Pnma Sr₃GeO(100) contacted by Fm3̄m Rh(111) | ML-r2SCAN+rVV10 with HSE06 band edges (remark: this method failed a lab check) | electron Schottky barrier: 0.82 eV
crystalline TiC gate on SiO₂ | ML-r2SCAN (remark: a learned potential made the glass; this method failed a lab check) | EWF: 4.65 eV